* Fr2 I12 Nb2 Pa1 [P31m, no. 157], (0001) surface: ML-r2SCAN+rVV10 E$_{vac}$ − E$_{VBM}$ 4.52 eV
* Ca1 Cd3 O6 Sr2 [Fmmm, no. 69], (110) surface: ML-DFT-r2SCAN E$_{vac}$ − E$_{VBM}$ 4.28 eV
* Cr1 O4 W1 [P2$_{1}$/c, no. 14], (110) surface: ML-r2SCAN+U E$_{vac}$ − E$_{VBM}$ 5.64 eV
* K2 N2 O5 [Pmn2$_{1}$, no. 31], (110) surface: ML-DFT-r2SCAN E$_{vac}$ − E$_{VBM}$ 5.17 eV
* K2 P1 Pr1 S4 [P$\bar{1}$, no. 2], (2$\bar{1}$0) surface: ML-r2SCAN+rVV10 (remark: 4f levels left out) E$_{vac}$ − E$_{VBM}$ 4.42 eV
* K2GeO3 [C2/c], (13-3) surface: ML-DFT-r2SCAN E$_{vac}$ − E$_{VBM}$ 4.51 eV
* Bi1 Fe1 Se3 [Pnma, no. 62], (001) surface: ML-r2SCAN+rVV10 E$_{vac}$ − E$_{VBM}$ 5.28 eV
* CaGa2C2 [I4/mcm], (100) surface: ML-DFT-r2SCAN E$_{vac}$ − E$_{VBM}$ 3.61 eV